These calculated values have been blurred a little, so none is exact.

With exchange and correlation described by approximate DFT-r2SCAN, the charge-state transition level (0/−2) referenced to the VBM for O on N's site next to O on N's site in β-Si3N4 (P63/m) (remark: the host may rearrange around O_N–O_N(-2)) is about 3.31 eV.
Modelling TiN(001) on ZnTiO3(0001) (ilmenite structure) with approximate r2SCAN+rVV10 with HSE06 band edges, one finds that the E_c − E_F at the interface is about 0.88 eV.
The table lists the approximate DFT-r2SCAN migration energy barrier E_mig (for transport at least along [1 -1 0]) for platinum diffusing interstitially in ordered zinc blende GaInAs2 (#115, +1 charge state, unpaired electrons: 1) (remark: The search reached its limit of time before it had tried every likely hop, so a lower path is likelier than usual) as 0.75 eV.
Our approximate PBE0 estimate of the charge-state transition level (+1/−1) referenced to the VBM for a defect pair of an oxygen monovacancy and a hydrogen interstitial in wurtzite BeO (remark: the atom fills the vacancy) is about 7.23 eV.
Approximate DFT-HSE06 | Sn on Si's site next to a vacancy of Si in diamond cubic Si (Fd-3m) | pairing energy (energy cost of separating the pair) for (Sn(Si)–V(Si))• from Sn(Si)× + V(Si)• | about 1.23 eV
The approximate DFT-r2SCAN value of the Gibbs energy of GB segregation for Pd in Ag at 450 K is about -0.1 eV.
For the GB segregation energy E_seg per defect for a Σ3(111) twin boundary in Ir with N occupying interstitial position 2, the approximate LDA (VASP, on a learned potential's structure, mesh ang: 32) value is about -1.76 eV.
The energy at the top of the highest solute-atom jump obtained with approximate DFT-HSE06 for magnesium-vacancy-assisted migration of magnesium-site beryllium in rock salt MgO (#225, -2 charge state) is 0.28 eV.
According to approximate r2SCAN (Ansatz, relaxing), the GB segregation energy E_seg per defect for a Σ9(114) W grain boundary with B segregated to interstitial position 1 in a supercell of 2 GB unit cells equals about -4.08 eV.
For Zn in Rh at 450 K, the Gibbs energy of GB segregation expected from approximate DFT-r2SCAN is -0.3 eV.
Here the pairing energy (energy cost of separating the pair) for (Si(C)–C(i))′′ from Si(C)× + C(i)′′ for a defect pair of a silicon substitutional and a native carbon interstitial in diamond (C) is given by approximate DFT-r2SCAN as about 3.04 eV.
Evaluating the barrier height for holes going from the bottom layer to the top layer for PbO/LaOCl bilayer (remark: this method failed a lab check: barrier for holes) with approximate r2SCAN+rVV10 with HSE06 band edges gives -2.3 eV.
With the approximate r2SCAN+rVV10 functional, the work of separation per unit area for R-3 CaSnO3(0001) on Fm-3m NaCl(100) works out to about 0.43 J m⁻².
For As on Si's site next to As on Si's site in alpha-quartz SiO2 (P3221) (remark: the host may rearrange around As_Si–As_Si(0)), the charge-state transition level (+2/0) referenced to the VBM expected from approximate DFT-r2SCAN is about 2.17 eV.
Q: What is the approximate r2SCAN+rVV10 with HSE06 band edges barrier height for electrons going from the substrate to the film for P4/nmm CaHI(001) on I23 Bi12SiO20(110)? A: 0.5 eV.
In the case of a defect pair of substitutional carbon on the nitrogen site and a nitrogen monovacancy in β-Si3N4, the pairing energy (energy cost of separating the pair) for (C(N)–V(N))′′ from C(N)′ + V(N)′ from approximate DFT-HSE06 is -0.2 eV.
Within approximate DFT-HSE06, the pairing energy (energy cost of separating the pair) for (Hf(In)–Sn(In))•• from Hf(In)• + Sn(In)• for Hf on In's site next to Sn on In's site in InGaZnO4 (P2/m, an ordered alloy) comes to about -0.5 eV.
